Estimates, from a fitted model

ML-estimated energy gap [eV]:
LiBSe2 | 3.42
ZnTe2Mg | 2.70
Cs2Na4Co2O5 | 1.77
CsHoHgTe3 | 1.71
SrPd(BrO3)4 | 2.23
CaGeS3 | 2.91
AgSbPbSe3 | 0.76
LiSb3Cl2O4 | 3.50
Ga7GeSb8 [F-43m] | 0.58
Zn0.98Sb0.02O | 3.28
Li0.19Na0.81AsSe2 | 1.71
Nd2TiZnO6 | 3.43
NiCrS4 [P2/m] | 0.52
NaHoP2O7 | 7.08
Ba2Eu2ZnIrO8 | 1.59
WO0.2S1.8 | 2.00
Ag5SbTe4 | 0.66
Pb0.98Sr0.02Se | 0.26
MnAg3Sn3Bi5Se13 | 0.69
B0.04Sc2.96TaO7 | 4.59
YbRbEr2S7 | 1.78
CaBr0.1I1.9 | 5.81
GeLi8S6 | 3.44
Mn0.08Cd0.92Br2 | 4.21